ML-DFT (r2SCAN) gives the (001) surface of Rb2GeCl4 (Pnma) an IP of 5.45 eV.
ML-DFT (r2SCAN) gives Sr<sub>5</sub>Si<sub>3</sub> on AlN(000-1) an areal energy density of the interface of 1.53 J m⁻².
ML-r2SCAN+rVV10 predicts that cesium indium telluride (CsInTe) (No. 51) has an electron band mass of 0.40 m_e.
ML-r2SCAN+rVV10 with HSE06 band edges predicts that NbC(100)/1L-SnO (remark: this method failed a lab check) has a Φ<sub>Bn</sub> of 1.34 eV.
ML-r2SCAN with HSE06 band edges gives Fe on Zn's site in CdZn7Te8 (F-43m) (remark: further charges may be stable) a (0/-) charge transition level above the VBM of 1.62 eV.
ML-DFT (r2SCAN) predicts that Ca<sub>2</sub>W<sub>2</sub>Si<sub>2</sub>N (No. 12) has a B<sub>0</sub> of 113 GPa.
ML-hybrid DFT (HSE06) predicts that rubidium thallium molybdenum oxide (RbTl<sub>7</sub>Mo<sub>8</sub>O<sub>32</sub>) (No. 14) has a predicted band-gap energy of 2.73 eV.
ML-r2SCAN+rVV10 with HSE06 band edges predicts that Cmcm ZrSi2(021) on Pca21 ZrO2(100) (remark: this method failed a lab check) has a Φ<sub>Bn</sub> of 1.18 eV.
ML-DFT (r2SCAN) predicts that the (010) face of Ag₂MnCO₂F₆ (P1̄) has an IP of 6.86 eV.
ML-DFT (r2SCAN) gives a (110)-oriented surface of Na<sub>2</sub>Sc<sub>2</sub>Hg<sub>3</sub> intermetallic (No. 139) an E<sub>vac</sub> − E<sub>F</sub> of 3.13 eV.
ML-DFT (r2SCAN) predicts that a Fe<sub>3</sub>Mg gate electrode on a-Al<sub>2</sub>O<sub>3</sub> (remark: a learned potential made the glass) has an unrelaxed interfacial separation energy per unit area of 1.80 J m⁻².
ML-DFT (r2SCAN) gives Ba4LaAlAgIr3 (P-3) a Drude plasma frequency of 2.05 eV.
ML-hybrid DFT (HSE06) gives amorphous Si<sub>31.6</sub>Ta<sub>5.1</sub>O<sub>38</sub>N<sub>25.3</sub> (remark: a learned potential made the glass) a predicted band gap E<sub>g</sub> including band-tail states of 3.31 eV.
ML-r2SCAN+rVV10 predicts that P31c Ge3N4(10-10) on Fd-3m Si(110), fit 2 (remark: this method failed a lab check) has a W<sub>sep</sub> of 2.78 J m⁻².
ML-DFT (r2SCAN) predicts that rubidium strontium iodide (Rb<sub>2</sub>SrI<sub>4</sub>) (No. 139) has a B<sub>0</sub> of 11.9 GPa.
ML-hybrid DFT (HSE06) predicts that barium indium zinc oxide (Ba<sub>3</sub>In<sub>2</sub>Zn<sub>5</sub>O<sub>11</sub>) (No. 216) has a predicted band-gap energy of 3.22 eV.
ML-DFT (r2SCAN) predicts that Ag<sub>2</sub>(AlF<sub>4</sub>)F<sub>2</sub> (No. 26) has a heat of formation of -2.37 eV atom⁻¹.
ML-hybrid DFT (HSE06) gives amorphous Sc<sub>15.3</sub>La<sub>14.4</sub>Si<sub>11.5</sub>O<sub>41.1</sub>N<sub>17.6</sub> (remark: a learned potential made the glass) a predicted band gap E<sub>g</sub> including band-tail states of 3.90 eV.
ML-DFT (r2SCAN) gives amorphous iron-cobalt-phosphorus (62 at.% Fe, 24 at.% Co and 14 at.% P) (remark: a learned potential made the glass) a density of 7.56 g/cc.
ML-r2SCAN+rVV10 predicts that TmSiTe<sub>3</sub> (No. 11) has a B<sub>0</sub> of 24.9 GPa.
ML-r2SCAN+rVV10 gives cubic Rb<sub>2</sub>O(111) covered by α-Li<sub>2</sub>O(111) (remark: this method failed a lab check) a W<sub>sep</sub> of 0.27 J m⁻².
ML-r2SCAN+rVV10 predicts that magnesium gallium aluminum oxide (MgGaAlO<sub>4</sub>) (No. 82) has an average LTC at 300 K excluding isotope scattering, from r2SCAN Boltzmann transport calculations of 23.5 W m⁻¹ K⁻¹.
ML-hybrid DFT (HSE06) gives Sm<sub>3</sub>MgH<sub>9</sub>I<sub>2</sub> (No. 64) (remark: 4f levels left out) a predicted band-gap energy of 2.36 eV.
ML-DFT (r2SCAN) predicts that a neutral Pt vacancy defect (v<sub>Pt</sub>) in niobium platinum carbide (Nb<sub>5</sub>Pt<sub>2</sub>C<sub>3</sub>) (No. 166) (under platinum-rich conditions) has an E<sub>f</sub> of 1.92 eV.